Machine-learning estimates, not calculations

crystal & space group & system & method & result \\
\hline
monoclinic zirconia & P2₁/c & complex of a B atom occupying a Zr lattice site and the Li interstitial & ML-estimated DFT-HSE06 & binding energy (positive if they attract) (B_Zr(-1) + Li_i(0) → B_Zr–Li_i(-1)) 1.65 eV \\
ferroelectric orthorhombic hafnium oxide & - & complex of a P atom occupying an O lattice site and the Cu interstitial & ML-estimated DFT-HSE06 & binding energy (positive if they attract) (P_O(+3) + Cu_i(+1) → P_O–Cu_i(+4)) 0.24 eV \\
GaN (gallium nitride) & - & complex of a Sn atom occupying a Ga lattice site and the Cl interstitial & ML-predicted DFT-HSE06 & binding energy (positive if they attract) (Sn_Ga(+1) + Cl_i(0) → Sn_Ga–Cl_i(+1)) -0.02 eV \\
4H-silicon carbide & - & complex of an In atom occupying a Si lattice site and the F interstitial & ML-estimated DFT-HSE06 & binding energy (positive if they attract) (In_Si(-1) + F_i(+1) → In_Si–F_i(0)) 0.71 eV \\
AlN (aluminum nitride) & - & complex of a Ni atom occupying an Al lattice site and the Na interstitial & ML-DFT-HSE06 & binding energy (positive if they attract) (Ni_Al(-2) + Na_i(+1) → Ni_Al–Na_i(-1)) 1.69 eV \\
Si (silicon) & - & complex of a substitutional S dopant and the Ni interstitial & surrogate DFT-HSE06 & binding energy (positive if they attract) (S_Si(+2) + Ni_i(0) → S_Si–Ni_i(+2)) 0.05 eV \\
bixbyite indium oxide & - & complex of a F atom occupying an O lattice site and a S atom occupying an O lattice site & ML-estimated DFT-HSE06 & binding energy (positive if they attract) (Fermi level at the conduction band's bottom) 0.17 eV \\
InP (indium phosphide) & - & complex of a Na atom occupying an In lattice site and the In vacancy & ML-predicted DFT-HSE06 & binding energy (positive if they attract) (Fermi level at the valence band's top) 1.53 eV \\
α-alumina & - & complex of a Cl atom occupying an O lattice site and the Ni interstitial & ML-estimated DFT-HSE06 & binding energy (positive if they attract) (Cl_O(+1) + Ni_i(+1) → Cl_O–Ni_i(+2)) -0.22 eV \\
alpha-quartz silica & P3₂21 & complex of a N atom occupying an O lattice site and an O self-interstitial & surrogate DFT-HSE06 & binding energy (positive if they attract) (N_O(+1) + O_i(0) → N_O–O_i(+1)) 2.53 eV \\
ordered Hf₀.₅Zr₀.₅O₂ & Pc & complex of a Ga atom occupying a Hf lattice site and O on the Hf site, ordered alloy structure & estimated DFT-HSE06 & binding energy (positive if they attract) (Ga_Hf(-1) + O_Hf(+1) → Ga_Hf–O_Hf(0)) 0.64 eV \\
monoclinic gallium oxide & - & complex of an Al atom occupying a Ga lattice site and the K interstitial & estimated DFT-HSE06 & binding energy (positive if they attract) (between neutral defects) 0.07 eV \\
rutile germanium dioxide & - & complex of a W atom occupying a Ge lattice site and the Cu interstitial & ML-predicted DFT-HSE06 & binding energy (positive if they attract) (Fermi level at the valence band's top) -1.47 eV \\
cubic diamond (carbon) & - & complex of a substitutional Mg dopant and the N interstitial & estimated DFT-HSE06 & binding energy (positive if they attract) (Mg_C(0) + N_i(0) → Mg_C–N_i(0)) 4.26 eV \\
GaAs (gallium arsenide) & - & complex of a F atom occupying an As lattice site and a Li atom occupying a Ga lattice site & ML-predicted DFT-HSE06 & binding energy (positive if they attract) (Fermi level at mid-gap) 2.32 eV \\
cubic Y2O3 & Ia-3 & Ga on Y's site next to In on Y's site & estimated DFT-HSE06 & binding energy (positive if they attract) (Fermi level at the conduction band's bottom) -0.47 eV \\
Ge (germanium) & - & complex of a substitutional C dopant and the Cl interstitial & surrogate DFT-HSE06 & binding energy (positive if they attract) (Fermi level at the valence band's top) 0.5 eV \\
2H-MoS2 & P63/mmc & F on S's site next to Y on Mo's site & ML-predicted DFT-HSE06 & binding energy (positive if they attract) (between neutral defects) 2.14 eV \\
β-silicon nitride & - & complex of a Re atom occupying a Si lattice site and a Zr atom occupying a Si lattice site & ML-predicted DFT-HSE06 & binding energy (positive if they attract) (Re_Si(0) + Zr_Si(0) → Re_Si–Zr_Si(0)) 0.41 eV \\